{"compound": "Zn2As7P7H6Ru8", "space_group": "P212121", "method": "ML-r²SCAN", "effective mass of a hole (m*h) [m0]": 1.00}
{"compound": "6H-SiC(000-1)/Ti2Cu3 interface", "method": "ML-r2SCAN with HSE06 band edges", "remark": "this method failed a lab check", "Schottky barrier Φn [eV]": 0.93}
{"compound": "Na4P2Se6", "space_group": "P1", "method": "ML-r2SCAN and r2SCAN+rVV10", "optical dielectric constant": 4.77}
{"compound": "AlN(10-10)/LaZn5 interface", "method": "ML-r²SCAN", "interfacial energy γ [J/m^2]": 1.64}
{"compound": "DyZnGe2(105) surface", "space_group": "I4/mmm", "method": "ML-RPBE", "RPBE-calculated adsorption energy E_ads for CO [eV]": -0.66}
{"compound": "ZrBe", "space_group": "Pm-3m", "system": "Be_Zr + Zr_Be antisite pair, charge: 0", "method": "ML-r²SCAN", "energy cost of swapping two nearby atoms [eV]": 3.53}
{"compound": "SrMgVF6", "space_group": "P-31c", "method": "ML-HSE", "optical dielectric constant": 2.02}
{"compound": "Ag2ZnPbS4", "space_group": "I-4", "system": "Pb on Zn's site", "method": "ML-r2SCAN with HSE06 band edges", "remark": "further charges may be stable", "(+1/0) CTL above the VBM [eV]": 0.74}
{"compound": "a-Ge22Te46Se32 (at.%)", "method": "ML-r2SCAN+D3", "remark": "a learned potential made the glass", "formation energy E_f [eV/atom]": -0.02}
{"compound": "ytterbium dicarbide (YbC2)", "space_group": "C2/c", "method": "ML-r²SCAN", "bulk modulus B [GPa]": 81}
{"compound": "Tl-doped Ru at 850 K", "method": "ML-r²SCAN", "segregation free energy at grain boundaries (ΔF_seg) [eV]": -0.94}
{"compound": "Al2GeO4(CO3)", "space_group": "P6_3mc", "method": "ML-r²SCAN", "remark": "without LO-TO splitting", "maximum zone-center phonon frequency (no LO-TO splitting) [cm⁻¹]": 1686}
{"compound": "ordered Mg0.5Zn0.5Se", "space_group": "Pmn2_1", "system": "substitutional gallium on the magnesium site (Ga_Mg)", "method": "ML-HSE", "remark": "further charges may be stable", "(+1/0) CTL above the VBM [eV]": 2.79}
{"compound": "BiMnPaO6", "space_group": "P312", "method": "ML-HSE", "estimated electronic band gap [eV]": 2.53}
{"compound": "vanadium sesquioxide (V2O3)", "space_group": "Pnma", "system": "(100) facet", "method": "ML-r2SCAN+U", "E_surf [J/m^2]": 1.55}
{"compound": "Sr4SbAs22I11", "space_group": "P2_13", "method": "ML-r2SCAN+rVV10", "remark": "without LO-TO splitting", "maximum zone-center phonon frequency (no LO-TO splitting) [cm⁻¹]": 270}